Estimated by a model fitted to DFT

- sapphire (alumina), complex of an interstitial H atom and an interstitial Na atom: ML-HSE06 E_bind (Hᵢ′ + Naᵢ• -> (Hᵢ-Naᵢ)×, positive = bound) 0.96 eV
- monoclinic zirconia (P2₁/c), complex of a Mo atom occupying a Zr lattice site and an O-site vacancy: ML-HSE06 E_bind (neutral pair from neutral constituents, positive = bound) 0.82 eV
- bixbyite indium oxide (Ia-3), complex of a P atom occupying an In lattice site and an Y atom occupying an In lattice site: ML-predicted HSE06 E_bind (P_In× + Y_In× -> (P_In-Y_In)×, positive = bound) 0.32 eV
- bixbyite scandium oxide, complex of a Re atom occupying a Sc lattice site and an interstitial H atom: ML-estimated HSE06 (remark: shallow levels aren't counted) transition level ε(2-/3-) measured from the VBM 5.65 eV
- monoclinic HfO2 (P21/c), N on O's site next to Re on Hf's site: ML-predicted HSE06 E_bind (N_O••• + Re_Hf••• -> (N_O-Re_Hf)••••••, positive = bound) -1.55 eV
- sinoite (disilicon dinitride oxide), complex of a Ga atom occupying a Si lattice site and a N-on-O antisite defect: ML-estimated HSE06 E_bind (Fermi energy at the conduction band edge, positive = bound) -1.23 eV
- ordered Hf₀.₅Zr₀.₅O₂ (Pc), complex of an As atom occupying an O lattice site and a Lu atom occupying a Zr lattice site, alloy with ordered site occupancy: ML-HSE06 (remark: shallow levels aren't counted) transition level ε(2+/0) measured from the VBM 2.38 eV
- ZnTe (F-43m), O on Te's site next to interstitial O: surrogate HSE06 E_bind (neutral pair from neutral constituents, positive = bound) 0.62 eV